# A fitted model's guesses (not simulated directly)

Calculations on Sb2S3(100) on top of ZrSiO4(110) with ML-r²SCAN+rVV10 (remark: this method failed a lab check) yield a work of separation W_sep of 0.3 J/m². With ML-HSE06+SOC, we obtain for the interface of GaSb with AlxGa1−xSb (x = 0.0625) (substrate: GaAs0.5625P0.4375(001)) (remark: this method failed a lab check) a conduction band offset Ec(Al0.0625Ga0.9375Sb) − Ec(GaSb) of 0.0 eV. With ML-r²SCAN, we obtain for Sc3O4Cl in P2/c (at 300 K) a lattice thermal conductivity κl in the absence of isotopic disorder of 6 W/(m·K). With an ML model of a learned potential, we obtain for a-Si0.43Ta0.4Y0.17O1.538N0.385 a density (d) of 5.2 g/cc. With ML-r²SCAN+U, we obtain for Li4CrNbW2O12 in P1 a shear modulus of elasticity of 97 GPa. Calculations on Li2SrV2O7 in P-1 with an ML model of an optimally tuned hybrid yield a predicted electronic band gap of 6.5 eV. Calculations on Sb-site W in SnSb2O6 in P-31m (in the growth limit that most favours this defect) with ML-r²SCAN with HSE06 band edges (remark: further charges may be stable) yield a formation energy (EF = Eg/2) of 1.1 eV. With ML-r²SCAN, we obtain for the Ca9Nb3Al6Pb3N4(301) surface in I4/mmm a γ_surf of 1.0 J/m². Calculations on HfRh3/In2AsP(001) with ML-r²SCAN with HSE06 band edges (remark: this method failed a lab check) yield a barrier height ΦBn of 0.0 eV. With ML-r²SCAN, we obtain for SrTh3Al21Cu5Au9 in Immm a plasma frequency ωp of 3.5 eV. Calculations on CaInTi in P-6m2 with ML-r²SCAN yield a predicted electronic band gap of 0.0 eV. With ML-r²SCAN, we obtain for the Mn4V4Zn2Ga3Co2(20-1) surface in C2 a γ_surf of 1.9 J/m². With ML-r²SCAN, we obtain for ScSn2/ZnO(10-10) an energy per unit interface area of -2.6 J/m². With ML-r²SCAN+rVV10, we obtain for amorphous In66Sn28Zn6 oxide (remark: a learned potential made the glass) an elastic modulus of 113 GPa. Calculations on CaLaSn2Os2 in P-3m1 with ML-r²SCAN yield a plasma frequency ωp of 3.4 eV. Calculations on Zn on Cu's site in Cu2HgSiTe4 in I-42m with ML-HSE (remark: further charges may be stable) yield a trap level Et − Ev (+/0) of 0.8 eV. With ML-r²SCAN, we obtain for Y4Ag2PdRu in Cmmm a plasma frequency ωp of 4.4 eV. Calculations on a native Si interstitial in liebenbergite (nickel orthosilicate) (in the growth limit that most favours this defect) with ML-r²SCAN with HSE06 band edges (remark: further charges may be stable) yield a formation energy (EF = Eg/2) of 6.4 eV. With ML-HSE, we obtain for BaCaTe2 in P1 a predicted electronic band gap of 2.3 eV. With ML-r²SCAN, we obtain for the YAl2Pt2(112) surface in P-4m2 an E_vac − EF of 4.1 eV. With ML-HSE, we obtain for RbZnHfSeS2 in Cmcm a predicted electronic band gap of 0.0 eV. Calculations on BaZnGa2Si in R3m with ML-r²SCAN yield a bulk modulus K of 57 GPa. With ML-r²SCAN, we obtain for amorphous Se oxynitride with 5% N (remark: a learned potential made the glass) an energy of formation (E_form) of -1.4 eV/atom. Calculations on amorphous La64Si21Zr15 oxide with ML-r²SCAN with HSE06's shift (remark: a learned potential made the glass; this method failed a lab check) yield a predicted Tauc band gap of 5.4 eV.